ML-r²SCAN+rVV10 predicts that amorphous Ni55Si45 oxynitride with 18% N (remark: a learned potential made the glass) has an elastic modulus of 99 GPa.

ML-r2SCAN gives amorphous Zr54Cu25Au21 (remark: a learned potential made the glass; the modulus is about 15% above a fully relaxed glass's) an elastic modulus of 76 GPa.

ML-r2SCAN predicts that amorphous Te43Mo31Al11Ta15 (remark: a learned potential made the glass; the modulus is about 15% above a fully relaxed glass's) has an elastic modulus of 51.7 GPa.

ML-r²SCAN+rVV10 gives amorphous B59Si41 at 2.179 g/cm³ (remark: a learned potential made the glass) an elastic modulus of 154 GPa.

ML-r²SCAN+rVV10 gives amorphous Bi75N25 oxynitride with 32% N (remark: a learned potential made the glass) an elastic modulus of 42.8 GPa.

ML-r²SCAN+rVV10 predicts that non-crystalline Ge12Sb55Se33 (at.%) (remark: a learned potential made the glass) has an elastic modulus of 27.6 GPa.

ML-r2SCAN gives amorphous Fe62Co20B18 (remark: a learned potential made the glass; the modulus is about 15% above a fully relaxed glass's) an elastic modulus of 173 GPa.

ML-r²SCAN+rVV10 gives non-crystalline (HfO2)0.758(Ta2O5)0.242 (remark: a learned potential made the glass) an elastic modulus of 128 GPa.